Q: What does ML-r2SCAN give for GdNi6PtRhAu (No. 216)?
A: The intraband plasma frequency is 3.5 eV.

Q: What does ML-r2SCAN give for CdSiO3(111) (No. 62)?
A: The surface energy γ is 0.9 J/m^2.

Task: estimate the ML-r2SCAN result for CoAl/Ga2AsSb(110).
Answer: γ_int 1.3 J/m^2

Task: estimate the ML-r2SCAN+rVV10 result for Na5Se2Br (No. 140) (remark: without LO-TO splitting).
Answer: highest-frequency Γ mode without LO–TO splitting 223 cm^-1

Q: What does ML-DD-RSH-CAM give for a substitutional Li impurity at the Mg site in Mg2Sn2As3P (No. 5) (remark: further charges may be stable)?
A: The (0/-1) defect level above the top of the valence band is 0.0 eV.

Q: What does ML-r2SCAN give for LaBa8Al4 (No. 147)?
A: The modulus of rigidity is 9 GPa.

Task: estimate the ML-r2SCAN+rVV10 result for a film of RuAl(110) on MoN(0001) (remark: this method failed a lab check).
Answer: separation work 3.7 J/m^2

Task: estimate the ML-r2SCAN result for TaCl5 (No. 65).
Answer: B0 9 GPa